Estimates from a network trained on simulations for real and hypothetical materials (not first-principles results)

Mg5Al2P6 in Pbam by ML-r²SCAN → bulk modulus 71 GPa
Y2CrAuC in P4/mmm by ML-r²SCAN → bulk modulus 107 GPa
TiCoGe in Pnma by ML-GGA-PBEsol → bulk modulus 185 GPa
Dy(H2PO2)3 in Pc by ML-r2SCAN+rVV10 → bulk modulus 29.0 GPa